Estimated by a model fitted to DFT

When the nearest-neighbour pair of one Si atom in place of a host O atom and a single F interstitial in monoclinic HfO2 [P21/c] is calculated with surrogate HSE06, the stabilization energy of the pair in Si_O(-2) + F_i(-1) → Si_O–F_i(-3) is 0.22 eV.